compound & symmetry & case & functional & result \\
\hline
rhombohedral BiMn$_2$O$_6$Sb & R3 & - & ML-r²SCAN+U, with HSE06's ε∞ & static dielectric constant 22.1 \\
CsDyZnSe3 & Cmcm & (110) surface & ML-r²SCAN+rVV10 & surface energy per unit area 0.52 J/m2 \\
tetragonal Co$_5$Ga$_4$Mg & P4/mmm & - & ML-r²SCAN & bulk modulus 145 GPa \\
Lu2Zn2Si3 & Cmcm & - & ML-r²SCAN & predicted E$_g$ 0.00 eV \\